Estimated by a model fitted to DFT

Rh2P(111)/MgBe2N2(0001) junction / ML-estimated r2SCAN+rVV10 (remark: this method failed a lab check: work of separation) / work of interfacial separation: 0.97 J/m^2